Estimates only: a machine-learned model predicted what each named method would give, and no value below is a calculation or measurement. Some random noise has been added.

The predicted segregation energy (energy change on moving the dopant from inside the semiconductor to its most stable interface site) for a substitutional beryllium atom at the Pd (fcc)/Si(110) interface (remark: an idealized interface), using ML-DFT (r2SCAN), is about -2.5 eV.
The ML-hybrid DFT (HSE06) prediction for the binding energy E<sub>b</sub> (positive means attraction) for neutral defects of the C<sub>i</sub>-Ag<sub>i</sub> associate in zincblende Si<sub>0.5</sub>Ge<sub>0.5</sub> (F-43m, No. 216, ordered alloy) is about 0.8 eV.
The short answer is that the ML-hybrid DFT (HSE06) trap binding energy (last interstitial only, all species neutral, positive if trapped) for the defect in diamond cubic Si made by adding one palladium atom in an interstitial position to the N2V cluster is 2.5 eV.
The ML-hybrid DFT (HSE06) result for the E_b for neutral pair from neutral constituents (isolated defects minus complex) of the (As_Ge–W_i) defect complex in Ge (germanium) is 0.5 eV.
The complex binding energy (neutral pair from neutral constituents, energy cost of separating the pair) for a hafnium atom occupying a silicon lattice site paired with the zinc interstitial in zinc blende SiGe (F-43m, no. 216, ordered alloy), according to ML-hybrid DFT (HSE06), is 2.7 eV.
Method: ML-hybrid DFT (HSE06); property: complex binding energy for neutral defects (positive means attraction); structure: the C-Mo pair (C_i–Mo_Si) in diamond cubic Si (#227); value: 2.3 eV.
[ML-DFT (r2SCAN)] The interfacial segregation energy (energy at the preferred interface site, taking the semiconductor interior as zero) for the Fe_i defect at the interface of NbGe2 (CrSi2 type) on Si(111) (remark: an idealized interface) is -2.5 eV.
The binding energy (positive if they attract) (between neutral defects) for Nb_i–Sb_N in AlN (aluminium nitride), according to ML-hybrid DFT (HSE06), is 1.6 eV.
At the ML-hybrid DFT (HSE06) level, the E_bind (neutral defects, positive if bound) for a vacancy of O next to Ag on N's site in sinoite (Si2N2O) is about 2.9 eV.
Entry for the Ir(111)/Na2O(111) interface after the addition of an amount of nitrogen equivalent to 2/3 ML (remark: not checked against measurements): ML-DFT (r2SCAN) interfacial work of separation (both surfaces relaxed, impurity retained by the one that binds it more strongly) = about 0.0 J/m2.
In ML-r²SCAN+rVV10, the film-substrate work of separation (including relaxation, with the impurity remaining on the surface where it is more stable) associated with Ca(111) on TiN(110) with 4.0e14 chlorine atoms per square centimetre between them (remark: this method has passed no lab check, and failed one on pairs that react) is about 2.1 J/m2.
Density functional theory with ML-hybrid DFT (HSE06) puts the E_b for neutral pair from neutral constituents (positive means attraction) for a substitutional manganese impurity at the lanthanum site adjacent to a substitutional arsenic impurity at the lanthanum site (Mn_{La}–As_{La}) in A-La2O3 at about 0.75 eV.
